Predictions of a model fitted to DFT.

Q: What does ML-r²SCAN+U give for the Nb–Os exchange defect in cubic Ba2NbOsO6 (Fm-3m, #225) (charge: 0)?
A: The site-exchange energy for two neighboring atoms is 0.22 eV.

Task: estimate the ML-r²SCAN result for Ge and Ni on each other's sites in NdNi2Ge2 (I4/mmm) (charge: 0).
Answer: site-exchange energy for two neighboring atoms 1.77 eV

Q: What does ML-r²SCAN give for Na and Be on each other's sites in Na6MgBe2Ge6O18 (C2/m) (charge: 0)?
A: The site-exchange energy for two neighboring atoms is 2.19 eV.

Task: estimate the ML-r²SCAN+U result for Ni and As on each other's sites in NiAs2O6 (I-4) (charge: 0).
Answer: site-exchange energy for two neighboring atoms 3.74 eV

Q: What does ML-r²SCAN+rVV10 give for Mn and Rb on each other's sites in Rb2MnS2 (Ibam) (charge: 0)?
A: The site-exchange energy for two neighboring atoms is 3.05 eV.

Task: estimate the ML-r²SCAN+rVV10 result for the Zn–Mg exchange defect in tetragonal MgZn3S4 (I-42m, #121) (charge: 0).
Answer: site-exchange energy for two neighboring atoms -0.06 eV

Task: estimate the ML-r²SCAN result for the Te–Mo exchange defect in monoclinic CdMoTe2 (C2/m, #12) (charge: 0).
Answer: site-exchange energy for two neighboring atoms 3.97 eV

Task: estimate the ML-r²SCAN result for the Sn–Ti exchange defect in hexagonal Ti2SnN (P63/mmc, #194) (charge: 0).
Answer: site-exchange energy for two neighboring atoms 4.05 eV

Q: What does ML-r²SCAN give for the Hf–Mn exchange defect in tetragonal Hf2Mn (I4/mmm, #139) (charge: 0)?
A: The site-exchange energy for two neighboring atoms is 1.53 eV.

Task: estimate the ML-r²SCAN result for the W–Mo exchange defect in tetragonal Ti12MoW6C19 (I-4m2, #119) (charge: 0).
Answer: site-exchange energy for two neighboring atoms -0.27 eV

Q: What does ML-r²SCAN give for the Ga–Zn exchange defect in cubic zinc gallium oxide (Fd-3m, #227) (charge: 0)?
A: The site-exchange energy for two neighboring atoms is 0.63 eV.

Q: What does ML-r²SCAN give for the La–Mg exchange defect in hexagonal La2YMg5 (P6/mmm, #191) (charge: 0)?
A: The site-exchange energy for two neighboring atoms is 0.80 eV.

Task: estimate the ML-r²SCAN result for Pt and Ca on each other's sites in CaPt2 (Fd-3m) (charge: 0).
Answer: site-exchange energy for two neighboring atoms 3.61 eV

Task: estimate the ML-r²SCAN+rVV10 result for Y and Ca on each other's sites in CaY5Te6 (C2/m) (charge: 0).
Answer: site-exchange energy for two neighboring atoms 0.04 eV

Task: estimate the ML-r²SCAN result for the C–Rb exchange defect in monoclinic Rb2K(CO3)2 (C2/m, #12) (charge: 0).
Answer: site-exchange energy for two neighboring atoms 4.79 eV

Task: estimate the ML-r²SCAN result for the Sb–Sc exchange defect in hexagonal Sc5Sb3S (P63/mcm, #193) (charge: 0).
Answer: site-exchange energy for two neighboring atoms 4.76 eV

Task: estimate the ML-r²SCAN result for the Ge–Ni exchange defect in tetragonal Ni3Ge (P42/n, #86) (charge: 0).
Answer: site-exchange energy for two neighboring atoms 1.85 eV

Task: estimate the ML-r²SCAN result for Fe and Ga on each other's sites in YFeGa (Pnma) (charge: 0).
Answer: site-exchange energy for two neighboring atoms 0.85 eV

Q: What does ML-r²SCAN give for the Rh–In exchange defect in orthorhombic InRh3 (Pmna, #53) (charge: 0)?
A: The site-exchange energy for two neighboring atoms is 0.79 eV.

Q: What does ML-r²SCAN give for the Ge–Te exchange defect in hexagonal BaGeTeO6 (P-6c2, #188) (charge: 0)?
A: The site-exchange energy for two neighboring atoms is 1.40 eV.

Q: What does ML-r²SCAN give for the V–Br exchange defect in trigonal Na12MgV2Br2O11 (P3m1, #156) (charge: 0)?
A: The site-exchange energy for two neighboring atoms is 5.49 eV.

Q: What does ML-r²SCAN+rVV10 give for the Si–Te exchange defect in tetragonal zirconium silicon telluride (P4/nmm, #129) (charge: 0)?
A: The site-exchange energy for two neighboring atoms is 2.80 eV.

Q: What does ML-r²SCAN give for the Li–Ta exchange defect in orthorhombic trilithium tantalate (Pmn21, #31) (charge: 0)?
A: The site-exchange energy for two neighboring atoms is 3.32 eV.

Task: estimate the ML-r²SCAN result for the Pt–Sn exchange defect in hexagonal PtSn (P63/mmc, #194) (charge: 0).
Answer: site-exchange energy for two neighboring atoms 3.04 eV